Machine-learning estimates, not calculations

P63/mcm Ta5N6(10-10) on I41/a AgTcO4(001) | surrogate r2SCAN+rVV10 (remark: this method failed a lab check: work of separation) | work of separation: 3.12 J m-2
I4/mmm Pt2Si(101) on P63/mmc RhTe(10-11) | surrogate r2SCAN+rVV10 | work of separation: 2.43 J m-2
Y$_5$Si$_3$(10-10) on LaP(100) | surrogate r2SCAN+rVV10 (remark: this method failed a lab check: work of separation) | work of separation: 1.7 J m-2
YF$_3$(111)–Na(110) interface | surrogate r2SCAN+rVV10 (remark: this method failed a lab check: a work of adhesion's change between two substrates) | work of separation: 0.6 J m-2
Im-3m W(100) on I4/mcm W2B(001) | surrogate r2SCAN+rVV10 | work of separation: 6.18 J m-2
MnGa(001) on Pt(100) | surrogate r2SCAN+rVV10 | work of separation: 6.24 J m-2
Re(10-10) on TiN(100) | surrogate r2SCAN+rVV10 | work of separation: 2.64 J m-2
NiSi(001) on hexagonal GaN(11-20) | surrogate r2SCAN+rVV10 (remark: this method failed a lab check: work of separation) | work of separation: 2.4 J m-2